Output of a DFT surrogate for materials that may not exist (not first-principles results)

compound & space group & system & method & remark & result \\
\hline
LaO$_{9}$Sb$_{3}$ & Cmcm & N-on-O substitution & ML-r2SCAN with HSE06 band edges & further charges may be stable & transition level above valence band (+1/0) 0.41 eV \\
W(110) on a MgF$_{2}$(110) substrate & - & - & ML-r2SCAN+rVV10 & this method failed a lab check & work of separation 0.74 J/m² \\